Values estimated by a neural network (not first-principles results):

Q: What does ML-DFT-r2SCAN give for cobaltous thiocyanate (Co(SCN)2) (C2/m, No. 12) (remark: without LO-TO splitting)?
A: The highest zone-center phonon is 2189 cm⁻¹.

Q: What does ML-DFT-r2SCAN give for BiAs3O9 (C222_1, No. 20) (remark: without LO-TO splitting)?
A: The highest zone-center phonon is 972 cm⁻¹.

Task: estimate the ML-DFT-r2SCAN result for GdP2 (Cmcm, No. 63) (remark: without LO-TO splitting).
Answer: highest zone-center phonon 398 cm⁻¹

Q: What does ML-r²SCAN+U give for LaCo3Cr4O12 (Im-3) (remark: without LO-TO splitting)?
A: The highest zone-center phonon is 669 cm⁻¹.

Task: estimate the ML-r²SCAN+U result for MgNi2F6 (P42/mnm) (remark: without LO-TO splitting).
Answer: highest zone-center phonon 553 cm⁻¹

Q: What does ML-r²SCAN+U give for FeCaAs2O7 (P2_1/c, No. 14) (remark: without LO-TO splitting)?
A: The highest zone-center phonon is 921 cm⁻¹.

Q: What does ML-DFT-r2SCAN give for GaVSe3 (I4/mcm, No. 140) (remark: without LO-TO splitting)?
A: The highest zone-center phonon is 311 cm⁻¹.

Task: estimate the ML-DFT-r2SCAN result for K3PPbO5 (R-3, No. 148) (remark: without LO-TO splitting).
Answer: highest zone-center phonon 1008 cm⁻¹

Q: What does ML-r²SCAN+rVV10 give for COSCl2 (P21/c) (remark: without LO-TO splitting)?
A: The highest zone-center phonon is 1403 cm⁻¹.

Q: What does ML-DFT-HSE06 give for Co3YO6 (Cmcm, No. 63) (remark: without LO-TO splitting)?
A: The highest zone-center phonon is 717 cm⁻¹.

Task: estimate the ML-DFT-r2SCAN result for TlGa4Al3I16 (P1) (remark: without LO-TO splitting).
Answer: highest zone-center phonon 363 cm⁻¹

Task: estimate the ML-DFT-r2SCAN result for AlCr2 (I4/mmm, No. 139) (remark: without LO-TO splitting).
Answer: highest zone-center phonon 358 cm⁻¹

Task: estimate the ML-DFT-r2SCAN result for Ag3KS2 (C2/m, No. 12) (remark: without LO-TO splitting).
Answer: highest zone-center phonon 264 cm⁻¹

Task: estimate the ML-DFT-r2SCAN result for HfSiPO2N3 (P21/c) (remark: without LO-TO splitting).
Answer: highest zone-center phonon 1176 cm⁻¹

Task: estimate the ML-DFT-r2SCAN result for GaSiSb (Pbca, No. 61) (remark: without LO-TO splitting).
Answer: highest zone-center phonon 415 cm⁻¹

Task: estimate the ML-r²SCAN+rVV10 result for Ta3Bi7Te2PdO26 (Cm, No. 8) (remark: without LO-TO splitting).
Answer: highest zone-center phonon 852 cm⁻¹

Q: What does ML-r²SCAN+rVV10 give for Al3Bi2AsO9 (C2/m) (remark: without LO-TO splitting)?
A: The highest zone-center phonon is 872 cm⁻¹.

Task: estimate the ML-DFT-r2SCAN result for lithium indium disulfide (LiInS2) (R-3m, No. 166) (remark: without LO-TO splitting).
Answer: highest zone-center phonon 323 cm⁻¹

Task: estimate the ML-DFT-r2SCAN result for CsNOF2 (Pnma, No. 62) (remark: without LO-TO splitting).
Answer: highest zone-center phonon 1980 cm⁻¹

Q: What does ML-DFT-r2SCAN give for CsIr2O4 (P21/m) (remark: without LO-TO splitting)?
A: The highest zone-center phonon is 636 cm⁻¹.

Task: estimate the ML-DFT-r2SCAN result for UKO3 (Pnma, No. 62) (remark: without LO-TO splitting).
Answer: highest zone-center phonon 714 cm⁻¹

Task: estimate the ML-DFT-r2SCAN result for Bi4Lu2Ra3O12 (P4_2/mnm, No. 136) (remark: without LO-TO splitting).
Answer: highest zone-center phonon 667 cm⁻¹

Q: What does ML-r²SCAN+rVV10 give for C3H5N5O3Zn (Cc) (remark: without LO-TO splitting)?
A: The highest zone-center phonon is 3507 cm⁻¹.

Q: What does ML-DFT-r2SCAN give for GaZn2AsN4 (I-4, No. 82) (remark: without LO-TO splitting)?
A: The highest zone-center phonon is 762 cm⁻¹.